Machine-learning estimates, not calculations

P63/mmc ZrNi3(10-11) on Cmcm VB(111) was studied in ML-predicted r2SCAN+rVV10, where its W$_{sep}$ equals 4.6 J/m^2.

Within ML-predicted r2SCAN+rVV10, cubic NdMg$_{2}$(110) on cubic Na(110) is found to have a W$_{sep}$ of 0.91 J/m^2.

Within ML-predicted r2SCAN+rVV10, I4/mmm NbPd3(112) on Fm-3m CdF2(110) (remark: this method failed a lab check: work of separation) is found to have a W$_{sep}$ of 1.77 J/m^2.

Within ML-predicted r2SCAN+rVV10, I4/m Zr5Te4(100) on P4/mmm CoPt(001) is found to have a W$_{sep}$ of 2.37 J/m^2.

tetragonal LaOBr(001) on rhombohedral KLaS$_{2}$(10$\bar{1}$4) was studied in ML-predicted r2SCAN+rVV10, where its W$_{sep}$ equals 0.25 J/m^2.

Within ML-predicted r2SCAN+rVV10, Fm-3m TiC(100) on Pnma TiSi(001) is found to have a W$_{sep}$ of 2.34 J/m^2.

Fd-3m Ge(110) on Fddd Ag2SO4(011) was studied in ML-predicted r2SCAN+rVV10, where its W$_{sep}$ equals 1.11 J/m^2.

a film of Re(0001) on MoB(112) (α-MoB structure) was studied in ML-predicted r2SCAN+rVV10 (remark: this method has passed no lab check, and failed one on pairs that react), where its W$_{sep}$ equals 4.93 J/m^2.

tetragonal In(001) on rhombohedral Al$_{2}$O$_{3}$(0001) was studied in ML-predicted r2SCAN+rVV10 (remark: this method failed a lab check: work of separation), where its W$_{sep}$ equals 0.84 J/m^2.

Within ML-predicted r2SCAN+rVV10, orthorhombic VB(010) on cubic PrPt$_{2}$(100) is found to have a W$_{sep}$ of 3.87 J/m^2.

Within ML-predicted r2SCAN+rVV10, tetragonal SrZnF$_{4}$(112) on rhombohedral RbLuS$_{2}$(0001) is found to have a W$_{sep}$ of 0.37 J/m^2.

P4/mmm TiAlN2(110) [rock salt (100)] on I4/mcm Ta2B(001) was studied in ML-predicted r2SCAN+rVV10, where its W$_{sep}$ equals 3.46 J/m^2.

Within ML-predicted r2SCAN+rVV10, I4/mcm Ta2Ni(110) on Pm-3m Ni3Si(110) is found to have a W$_{sep}$ of 5.76 J/m^2.

tetragonal TiSb$_{2}$(110) on hexagonal CuScO$_{2}$(10$\bar{1}$0) was studied in ML-predicted r2SCAN+rVV10 (remark: this method failed a lab check: work of separation), where its W$_{sep}$ equals 1.25 J/m^2.

Within ML-predicted r2SCAN+rVV10, cubic K$_{2}$Te(110) on cubic ScN(100) is found to have a W$_{sep}$ of 0.35 J/m^2.

Within ML-predicted r2SCAN+rVV10, monoclinic Sr$_{2}$Ru$_{3}$O$_{10}$(100) on cubic RhSi(111) is found to have a W$_{sep}$ of 2.78 J/m^2.

Within ML-predicted r2SCAN+rVV10, cubic Ni(100) on tetragonal AlInP$_{2}$(001) [zincblende (100)] (remark: this method failed a lab check: work of separation) is found to have a W$_{sep}$ of 2.92 J/m^2.

tetragonal Na$_{4}$OI$_{2}$(001) on cubic RuSi(100) was studied in ML-predicted r2SCAN+rVV10, where its W$_{sep}$ equals 0.84 J/m^2.

Within ML-predicted r2SCAN+rVV10, P6/mmm SrPd5(0001) on P-31m Ta2N(11-2-1) is found to have a W$_{sep}$ of 4.2 J/m^2.

Within ML-predicted r2SCAN+rVV10, P42/mnm MgF2(101) on P-3m1 SrMg2Sb2(0001) is found to have a W$_{sep}$ of 0.61 J/m^2.

a film of RuAl(110) on Li$_{2}$O(110) (antifluorite structure) was studied in ML-predicted r2SCAN+rVV10 (remark: this method failed a lab check: a work of adhesion's change between two substrates), where its W$_{sep}$ equals 1.41 J/m^2.

Within ML-predicted r2SCAN+rVV10, hexagonal Co(0001) on tetragonal CuGaS$_{2}$(110) (remark: this method failed a lab check: work of separation) is found to have a W$_{sep}$ of 1.84 J/m^2.

Within ML-predicted r2SCAN+rVV10, orthorhombic FeAs$_{2}$(101) on tetragonal SnO$_{2}$(100) is found to have a W$_{sep}$ of 1.17 J/m^2.

Fm-3m Co2MnSi(111) on R-3m Sr2NBr(0001) was studied in ML-predicted r2SCAN+rVV10 (remark: this method failed a lab check: work of separation), where its W$_{sep}$ equals 0.64 J/m^2.

P63mc Ru7B3(10-10) on P4/mmm NbIr(110) was studied in ML-predicted r2SCAN+rVV10, where its W$_{sep}$ equals 5.26 J/m^2.

hexagonal GaN(10$\bar{1}$0) on orthorhombic ZnO$_{2}$H$_{2}$(001) was studied in ML-predicted r2SCAN+rVV10, where its W$_{sep}$ equals 1.91 J/m^2.

P213 RuSi(100) on F-43m CdTe(100) was studied in ML-predicted r2SCAN+rVV10, where its W$_{sep}$ equals 1.28 J/m^2.

Fm-3m Al(100) on R-3m LaCuO2(01-12) was studied in ML-predicted r2SCAN+rVV10 (remark: this method failed a lab check: work of separation), where its W$_{sep}$ equals 1.2 J/m^2.

Within ML-predicted r2SCAN+rVV10, trigonal HfS$_{2}$(0001) on orthorhombic Cu$_{2}$CdSiSe$_{4}$(110) is found to have a W$_{sep}$ of 0.23 J/m^2.

Within ML-predicted r2SCAN+rVV10, P63/mmc TiSe(10-10) on Fd-3m MgIn2S4(100) (remark: this method failed a lab check: work of separation) is found to have a W$_{sep}$ of 1.19 J/m^2.

Within ML-predicted r2SCAN+rVV10, cubic Sc$_{3}$InN(111) on hexagonal MgB$_{2}$(0001) is found to have a W$_{sep}$ of 5.97 J/m^2.

P63/mcm Nb5N6(0001) on Fm-3m K2Se(111) was studied in ML-predicted r2SCAN+rVV10 (remark: this method failed a lab check: work of separation), where its W$_{sep}$ equals 1.83 J/m^2.